| Crystal | Symmetry | System | Method | Result |
|---|---|---|---|---|
| monoclinic Cr2O(SO3)(SO4) | P2_1/c | - | ML-HSE06+D3 | estimated energy gap 3.38 eV |
| cubic Sc6Pd7Fr16 | Fm-3m | francium interstitial migration, path: the easiest | ML-r2SCAN on a learned potential's paths | Em 0.34 eV |